ML-r²SCAN+U predicts that Mg₂CoTa₂S₈ (C2/c) (calculated at 300 K) has a wavenumber below which vibrational modes carry 90% of the heat current of 123 cm⁻¹.

ML-r²SCAN+rVV10 shifted to the HSE06 gap predicts that Cs₄YLu₃S₈ (R-3m) has a refractive-index anisotropy at 589 nm of 0.076.

ML-DFT (r2SCAN) predicts that indium oxyfluoride (InOF) (P4₁2₁2) has a Debye temperature (ΘD) of 357 K.

ML-r²SCAN+rVV10 predicts that Th₃Mg₄Sc₃Ni₄Au₆ (Fm-3m) has an energy of cohesion of 4.63 eV per atom.

ML-DFT (r2SCAN) predicts that DyCo3C (Pm-3m) has an interband ε2 at 3 eV of 13.8.

ML-DFT (r2SCAN) predicts that Nd3BeYS7 (P21) (at 300 K) has a median mean free path of heat-carrying phonons of 41 nm.

ML-r²SCAN+rVV10 predicts that ZrMo₂Te₆ (C2/m) has a vF,rms of 2.60 ×10⁵ m/s.

ML-r²SCAN+rVV10 predicts that ScInAgTe₅Pt₃Au₄ (P3m1) has a volume of 22.9 Å³ per atom.